Approximate values from a learned model for possibly hypothetical materials (not simulated directly).

| Compound | Space group | Method | Effective mass of electrons [m0] |
|---|---|---|---|
| BiNiPuO6 | Pm, No. 6 | ML-r2SCAN+U | 7.0 |
| LaBi2O4Cl | P4/mmm | ML-r2SCAN | 0.29 |
| C8H22MnSi2 | P-1, No. 2 | ML-r2SCAN+rVV10 | 7.3 |
| SrCaZnSb2 | Cmc21, No. 36 | ML-r2SCAN+rVV10 | 0.28 |
| LaWBO6 | P21/c, No. 14 | ML-r2SCAN | 4.8 |
| NaNdV2O7 | C2, No. 5 | ML-r2SCAN | 3.9 |
| Mg6Bi4O15 | R3m, No. 160 | ML-r2SCAN | 0.76 |
| YZr3Rh3PtSb4 | R3m, No. 160 | ML-r2SCAN | 1.46 |
| CaLa2Al2TiO9 | P3c1, No. 158 | ML-r2SCAN | 2.9 |
| Ba6Lu2W3O18 | R-3m, No. 166 | ML-r2SCAN | 1.82 |
| TiV6O15 | P1, No. 1 | ML-r2SCAN+U | 4.9 |
| BaPbAl4O2(BO3)4 | C2/c, No. 15 | ML-r2SCAN | 1.73 |
| Na4AlSi7ON11 | P1, No. 1 | ML-r2SCAN | 0.44 |
| Y2(SO4)3 | P31, No. 144 | ML-r2SCAN | 5.4 |
| RbYTa2O7 | P4/mmm, No. 123 | ML-r2SCAN | 0.54 |
| Ag2ThSb2 | P-3m1, No. 164 | ML-r2SCAN+rVV10 | 0.44 |
| LiTcO2 | P42/mmc, No. 131 | ML-r2SCAN | 0.98 |
| FrK3GdTmSi2O9 | P63/mcm, No. 193 | ML-r2SCAN | 0.53 |
| C7H5Sr2S | P-1, No. 2 | ML-r2SCAN+rVV10 | 1.40 |
| Cd2TiS4 | P21/c, No. 14 | ML-r2SCAN+rVV10 | 2.59 |
| Cs3La3HfS8 | R-3m | ML-r2SCAN+rVV10 | 0.63 |
| RbLuO2 | R-3m, No. 166 | ML-r2SCAN+rVV10 | 0.55 |
| CaMg14NiO16 | R-3c, No. 167 | ML-r2SCAN+U | 20.0 |
| YBO3 | R-3c, No. 167 | ML-r2SCAN | 0.99 |